Surrogate-model predictions

4H-SiC (space group P63mc), Pd on C's site next to S on C's site by surrogate HSE06 hybrid DFT (remark: shallow levels aren't counted) → ε(0/1-) − E$_v$ 3.08 eV
HfO2 (space group P21/c), Cr migration by the interstitial mechanism, monoclinic, charge +2 by surrogate r2SCAN meta-GGA → migration barrier 3.02 eV